At the ML-HSE06 + spin-orbit coupling level, the In0.125Ga0.875As0.4375Sb0.5625/In0.625Al0.375As heterojunction (substrate: GaAs0.875Sb0.125(001)) (remark: this method failed a lab check) shows a valence-band offset (first layer minus the second layer) of 0.74 eV. According to ML-r2SCAN, a film of Fe3Ga on a-ZrO2 (remark: a learned potential made the glass) has an unrelaxed work of adhesion of 1.33 J m⁻². According to ML-r²SCAN+rVV10, BaGe3S6 (space group P21/m) (T/K = 300) has a monoisotopic lattice thermal conductivity of 1.27 W m⁻¹ K⁻¹. At the ML-HSE06 + spin-orbit coupling level, the GaAs0.875Sb0.125/In0.1875Al0.75Ga0.0625As0.125Sb0.875 heterojunction (substrate: InP(001)) (remark: this method failed a lab check) shows a valence-band offset (first layer minus the second layer) of -0.23 eV.